formula & symmetry & case & functional & remark & result \\
\hline
amorphous B0.6Ba0.4O1.11N0.12 on 1L-MoS2 & - & - & ML-r²SCAN with hybrid band edges & a learned potential made the glass; this method failed a lab check & conduction band offset (B0.6Ba0.4O1.11N0.12 minus MoS2) 3.53 eV \\
Sc3Ag2Sn & Cmmm & (010) surface & ML-r2SCAN & - & surface energy per unit area 1.10 J m-2 \\
ErGeSbO6 & P4_2nm & - & ML-r2SCAN & 4f levels left out & predicted band gap 2.88 eV \\
hexagonal close-packed Mo & - & dilute Ni solute & ML-r2SCAN & - & E_sol relative to the pure solute element 0.53 eV \\
Cr7Ge & P4/nmm & (103) surface & ML-r2SCAN & - & work function 4.24 eV \\
zinc cobalt oxide ZnCo2O4 & P2/m & - & ML-r²SCAN, quasi-harmonic to first order & - & r2SCAN-calculated average linear thermal expansivity at T = 300 K 10.1 ×10⁻⁶ K⁻¹ \\
K2Cd3GeAs4 & Ibam & carriers: holes & ML-HSE06 with spin-orbit coupling where it matters, averaged at 300 K, over all directions & - & HSE06 mean hole effective mass m_h* 0.49 m₀ \\
MoIr–InAs (110) interface & - & - & ML-r2SCAN & - & interfacial energy 1.28 J m-2 \\